Estimates, from a fitted model

# ML-estimated linear thermal expansion coefficient [10⁻⁶ K⁻¹]
MgSr4Re2O12, 12
CdGe2Se3, 14
Li0.2Mg0.8 (No. 229), 32
Sr9CaAl2Mo6O25, 10
GaCoS3, 11
KHg3Br4, 53
NdV0.94P0.06O4, 4.8
Y5Pt3, 13
CaSiRh2S6, 10
CsZnF3, 21
Ru0.8Co0.2S1.9, 8
Cs3Na(WO4)2, 29
VFe0.99Ru0.11Sb, 10
SrPd13, 12
Li3Al3As2Se9, 15
Ag2Nb4S11, 12
Mo2TiGaC2, 9
MgGe2O5, 7.7
Mo3LiO, 9
AsCl5, 32
Ga0.96Sc0.04N, 4.2
SrTiPO5, 9
KTaB2O6, 12
Eu5Si3, 17
EuBiO3, 10
Al5Ni7, 13
Y3TlB, 10
TbInNi, 14
Ga0.25B0.75P, 4.0
Dy2Gd2O15Se3, 8
Eu2Ge2O7, 5.8
Na0.98Fe0.74Co0.26O2, 11